Machine-learning estimates, not calculations

At the estimated HSE level, Be incorporated on the Hf sublattice adjacent to Al incorporated on the Hf sublattice in monoclinic HfO2 (remark: shallow levels aren't counted) shows a transition level above valence band (+1/0) of 0.61 eV.
According to ML-HSE, P on Ga's site next to S on O's site in β-Ga2O3 (space group C2/m) has a binding energy (positive if they attract) (between neutral defects) of 0.33 eV.
At the ML-estimated HSE level, Te incorporated on the O sublattice adjacent to Hf incorporated on the Zr sublattice in monoclinic ZrO2 (space group No. 14) shows a binding energy (positive if they attract) (Fermi level at the host's own trapped hole's level) of 0.14 eV.
According to ML-HSE, C on N's site next to P on N's site in wurtzite AlN (space group P63mc) (remark: shallow levels aren't counted) has a transition level below conduction band (+4/+3) of 5.47 eV.
At the estimated HSE level, Ti on Si's site next to interstitial C in 4H-SiC (space group P63mc) (remark: shallow levels aren't counted) shows a transition level above valence band (0/-1) of 2.22 eV.
At the surrogate r²SCAN level, Cr(i) migration in zinc-blende BN (space group No. 216) (doubly positive) shows a migration barrier of 1.82 eV.
According to surrogate HSE, Sn(i) migration in zinc-blende ZnS (space group No. 216) (net charge 0) has a migration barrier of 0.8 eV.
According to estimated HSE, vanadium at an interstitial site adjacent to Li incorporated on the Ga sublattice in CuAu-type In0.5Ga0.5As (ordered alloy) has a binding energy (positive if they attract) (between neutral defects) of 2.5 eV.
At the ML-predicted HSE level, P on N's site next to Ta on Ga's site in wurtzite GaN (space group P63mc) (remark: shallow levels aren't counted) shows a transition level above valence band (+1/0) of 2.83 eV.
At the surrogate HSE level, Cl at an interstitial site adjacent to Nb incorporated on the Al sublattice in sapphire (Al2O3) shows a binding energy (positive if they attract) (Nb_Al(-2) + Cl_i(-1) → Nb_Al–Cl_i(-3)) of 0.54 eV.
At the ML-HSE level, Al on Hf's site next to Zn on Si's site in HfSiO4 (space group I41/amd) (remark: shallow levels aren't counted) shows a transition level below conduction band (-1/-2) of 5.37 eV.
At the ML-estimated HSE level, a substitutional Sc dopant adjacent to a substitutional Mg dopant in C (space group No. 227) (remark: shallow levels aren't counted) shows a transition level above valence band (+2/+1) of 0.43 eV.
At the estimated HSE level, C on Te's site next to Cu on Zn's site in ZnTe (space group F-43m) shows a binding energy (positive if they attract) (C_Te(0) + Cu_Zn(0) → C_Te–Cu_Zn(0)) of 0.22 eV.
At the ML-predicted HSE level, Mn at an interstitial site adjacent to Ge incorporated on the In sublattice in indium gallium zinc oxide (InGaZnO4) (space group No. 10) (ordered alloy) shows a binding energy (positive if they attract) (Ge_In(+1) + Mn_i(0) → Ge_In–Mn_i(+1)) of 0.22 eV.
According to ML-HSE, Sr incorporated on the Al sublattice adjacent to F incorporated on the As sublattice in zinc-blende AlAs has a binding energy (positive if they attract) (F_As(0) + Sr_Al(-1) → F_As–Sr_Al(-1)) of 1.65 eV.
At the ML-r²SCAN level, vacancy-mediated Ag diffusion on the Pt sublattice in fcc Pt (space group No. 225) shows a migration barrier of 1.47 eV.
At the surrogate HSE level, Na at an interstitial site adjacent to As incorporated on the Si sublattice in alpha-quartz SiO2 (space group No. 154) (remark: shallow levels aren't counted) shows a transition level above valence band (0/-2) of 7.19 eV.
At the estimated HSE level, Li at an interstitial site adjacent to Ge incorporated on the Cd sublattice in zinc-blende CdTe shows a binding energy (positive if they attract) (Fermi level at mid-gap) of 0.01 eV.
According to estimated HSE, Li at an interstitial site adjacent to a native In interstitial in bixbyite In2O3 (space group No. 206) has a binding energy (positive if they attract) (In_i(+1) + Li_i(+1) + 2 e⁻ → In_i–Li_i(0)) of -0.13 eV.
According to ML-estimated r²SCAN, C migration by the vacancy mechanism in GaP (space group F-43m) (zinc-blende, on P's site, paired with a vacancy of P, charge +2) has a migration barrier of 2.45 eV.
At the ML-predicted HSE level, interstitial Cl next to interstitial H in Si2N2O (space group Cmc21) (remark: shallow levels aren't counted) shows a transition level above valence band (0/-2) of 4.9 eV.
At the surrogate HSE level, Cr at an interstitial site adjacent to Cl at an interstitial site in ceria (CeO2) (space group No. 225) shows a binding energy (positive if they attract) (between neutral defects) of 1.04 eV.
According to ML-predicted HSE, Na at an interstitial site adjacent to a missing In atom in zinc-blende InP has a binding energy (positive if they attract) (v_In(0) + Na_i(+1) → v_In–Na_i(+1)) of 0.29 eV.
At the ML-HSE level, O on S's site next to Sc on Mo's site in 2H-MoS2 (space group P63/mmc) shows a binding energy (positive if they attract) (O_S(0) + Sc_Mo(-1) → O_S–Sc_Mo(-1)) of 0.62 eV.